Calculated results with some random noise added

formula  symmetry  case  theory  remark  result
sapphire (Al<sub>2</sub>O<sub>3</sub>)  -  C<sub>Al</sub>-La<sub>Al</sub>  approximate DFT-HSE06  -  (−1/−2) defect level below the bottom of the conduction band 2.22 eV
ferroelectric orthorhombic HfO<sub>2</sub>  -  Y<sub>Hf</sub>-Y<sub>Hf</sub>  approximate DFT-HSE06  the host may rearrange around Y_Hf–Y_Hf(+2); the host may rearrange around Y_Hf–Y_Hf(+1)  (+2/+1) defect level below the bottom of the conduction band 5.46 eV
quartz (O<sub>2</sub>Si)  P3<sub>2</sub>21, No. 154  Al<sub>Si</sub>-Ga<sub>Si</sub>  approximate DFT-HSE06  -  (0/−1) defect level below the bottom of the conduction band 6.44 eV
ordered Hf<sub>0.5</sub>Zr<sub>0.5</sub>O<sub>2</sub>  Pc, No. 7  C<sub>O</sub>-N<sub>O</sub>, ordered arrangement of the alloy atoms  approximate DFT-HSE06  a level of C_O–N_O may be missing  (+3/+1) defect level below the bottom of the conduction band 2.17 eV